Machine-learning estimates, not calculations

estimated r2SCAN+rVV10 gives Pnma PtSi(011) on I-42d CuInS2(103) (remark: this method failed a lab check: work of separation) an ideal work of separation (W_sep) of 1.64 J/m2.

estimated r2SCAN+rVV10 gives the TiRu(110)/Ga2Se3(010) interface (remark: this method failed a lab check: work of separation) an ideal work of separation (W_sep) of 2.33 J/m2.

estimated r2SCAN+rVV10 predicts that the LaMg(110)/Li(100) interface has an ideal work of separation (W_sep) of 1.13 J/m2.

estimated r2SCAN+rVV10 predicts that the Mo3Te4(01-12)/Ge(110) interface (remark: this method failed a lab check: work of separation) has an ideal work of separation (W_sep) of 0.84 J/m2.

estimated r2SCAN+rVV10 gives the Ta2B(001)/KSnAs(10-10) interface (remark: this method failed a lab check: work of separation) an ideal work of separation (W_sep) of 2.32 J/m2.

estimated r2SCAN+rVV10 gives P4/mmm CuAu(001) on Fd-3m Fe3O4(110) an ideal work of separation (W_sep) of 1.81 J/m2.